Calculated results with some random noise added

When migration of the tantalum interstitial in HfO2 (Pca21, No. 29) (polar orthorhombic, 5+ charge state) is calculated with approximate HSE06, the migration energy along [0 0 1] is 2.56 eV.